compound	space group	system	method	percentage of lattice thermal conductivity from wave-like tunnelling
BaGaBiO4	Imma, No. 74	calculated at 300 K	ML-r2SCAN+U	21.9
BaAl2S4	Cc	at 300 K	ML-r²SCAN	9.2
Cd2UTeO8	P21/c, No. 14	calculated at 300 K	ML-r²SCAN	13.5
Sn2GeF3	P21/m	at 300 K	ML-r2SCAN+rVV10	17.8
KLiHfS3	Cmcm, No. 63	calculated at 300 K	ML-r²SCAN	7.5
Ga2TaO5	Pmn21	at 300 K	ML-r²SCAN	24.3
Rb2ZnO2	P21/c, No. 14	calculated at 300 K	ML-r²SCAN	30.5
KPd2F5	Imma, No. 74	calculated at 300 K	ML-r²SCAN	31.8
AgCuCdSnTe4	I-4, No. 82	calculated at 300 K	ML-r2SCAN+rVV10	3.7
BiSbO4(OH)2	P1	at 300 K	ML-r²SCAN	5.5
Ni2SnO4	Pm, No. 6	calculated at 300 K	ML-r2SCAN+U	2.1
Ca5NbH8O12	R-3, No. 148	calculated at 300 K	ML-r²SCAN	31.7
ordered ZnTe0.75S0.25	P-43m, No. 215	calculated at 300 K	ML-r2SCAN+rVV10	1.2
Sr3MoO6	R-3	at 300 K	ML-r²SCAN	7.5
Na3AlMo2O6(PO4)2	P-1	at 300 K	ML-r²SCAN	39.2
Sr6HoLu(BO3)6	P-1, No. 2	calculated at 300 K	ML-r²SCAN	28.7
ZnSc2GeO6	P-1, No. 2	calculated at 300 K	ML-r²SCAN	9.9
GaNb3(SbO4)6	R3, No. 146	calculated at 300 K	ML-r²SCAN	8.4
Cs2LiNd(YO3)2	Pbcm, No. 57	calculated at 300 K	ML-r²SCAN	11.5
CdGa2SnP4	I-42m, No. 121	calculated at 300 K	ML-r2SCAN+rVV10	0.3
Ag8Hg3Ge4MoO16	C2	at 300 K	ML-r²SCAN	39.0
La2ScGaO6	P21/c	at 300 K	ML-r²SCAN	11.1
Ra6BiAu(BO3)6	R-3, No. 148	calculated at 300 K	ML-r2SCAN+U	27.9
Ag2BeO4	I41/a	at 300 K	ML-r²SCAN	1.2